Machine-learning estimates, not calculations

| formula | method | remark | work of separation W_sep [J/m²] |
|---|---|---|---|
| Pnnm NiSb2(110) on Fd-3m Ge(110) | surrogate r2SCAN+rVV10 | this method failed a lab check: work of separation | 1.7 |
| film of PdHg(111) [P4/mmm] on PdCu3(100) [Pm-3m] | surrogate r2SCAN+rVV10 | - | 2.83 |
| film of LaPd3(110) [Pm-3m] on TiS3(001) [P21/m] | surrogate r2SCAN+rVV10 | this method failed a lab check: work of separation | 1.69 |
| Fm-3m CsF(100) on P63/m Si3N4(10-10) | surrogate r2SCAN+rVV10 | - | 1.36 |
| Ni(111) bonded to MoSi-terminated Mo3Si(001) | surrogate r2SCAN+rVV10 | this method has passed no lab check, and failed one on pairs that react | 4.62 |
| film of Ru(0001) [P63/mmc] on AlInN2(010) [Pmc21] [wurtzite (10-10)] | surrogate r2SCAN+rVV10 | this method failed a lab check: work of separation | 2.71 |
| Fm-3m Cu(100) on P-43m Cu3VSe4(100) | surrogate r2SCAN+rVV10 | this method failed a lab check: work of separation | 1.13 |
| film of Ba2OTe(001) [P4/nmm] on MgTe2(100) [Pa-3] | surrogate r2SCAN+rVV10 | - | 0.37 |
| film of Dy2O3(110) [Ia-3] on Rb2Te(110) [Fm-3m] | surrogate r2SCAN+rVV10 | - | 0.58 |
| film of CaSnO3(10-14) [R-3] on Si3Ge(110) [P-4m2] [diamond structure (100)] | surrogate r2SCAN+rVV10 | - | 1.54 |
| film of ScSb(100) [Fm-3m] on V2AlC(0001) [P63/mmc] | surrogate r2SCAN+rVV10 | - | 2.97 |
| film of CoSn(0001) [P6/mmm] on CrO2(101) [P42/mnm] | surrogate r2SCAN+rVV10 | - | 2.33 |